Task: estimate the ML-DFT (r2SCAN) result for rhombohedral Ba₂Sr₆Ca₃ (space group R3̄m, no. 166).
Answer: resistivity at 300 K 66 μΩ cm

Q: What does ML-r²SCAN with HSE06's shift give for a-Si₀.₄B₀.₃₈Al₀.₂₂O₁.₇ (remark: a learned potential made the glass; this method failed a lab check)?
A: The predicted Tauc gap is 7.3 eV.